Machine-learning estimates, not calculations

At the ML-HSE06 hybrid DFT level, a complex of a substitutional S impurity at the O site and a substitutional F impurity at the O site (S_{O}–F_{O}) in rutile O2Ti (No. 136) shows a complex binding energy (positive if bound) for F_{O}^{0} + S_{O}^{0} -> (F_{O}-S_{O})^{0} of 0.06 eV. At the ML-predicted HSE06 hybrid DFT level, a complex of a substitutional Ti impurity at the Ga site and a substitutional Te impurity at the O site (Ti_{Ga}–Te_{O}) in beta-Ga2O3 (No. 12) shows a complex binding energy (positive if bound) for E_F at the CBM of 0.02 eV. According to surrogate HSE06 hybrid DFT, Be on Ga's site next to Te on N's site in wurtzite GaN (P63mc) has a complex binding energy (positive if bound) for Be_{Ga}^{0} + Te_{N}^{+2} -> (Be_{Ga}-Te_{N})^{+2} of 2.18 eV. At the ML-estimated HSE06 hybrid DFT level, a complex of a substitutional Te impurity at the O site and a substitutional As impurity at the Si site (Te_{O}–As_{Si}) in alpha-quartz O2Si shows a complex binding energy (positive if bound) for As_{Si}^{+1} + Te_{O}^{+1} -> (As_{Si}-Te_{O})^{+2} of -0.15 eV. According to ML-HSE06 hybrid DFT, a complex of Na in an interstitial position and a substitutional Ca impurity at the Hf site (Na_{i}–Ca_{Hf}) in monoclinic HfO2 has a complex binding energy (positive if bound) for E_F at the CBM of 0.42 eV.